Estimates from a network trained on simulations for known or invented materials

With ML-DFT-r2SCAN, we obtain for MnRuIrZn [F-43m] a free-carrier plasma frequency of 3.30 eV.

With ML-DFT-r2SCAN, we obtain for Ba7Ti2Ta4O21 [R-3m] (at 300 K) an isotopically pure lattice thermal conductivity of 3.4 W m⁻¹ K⁻¹.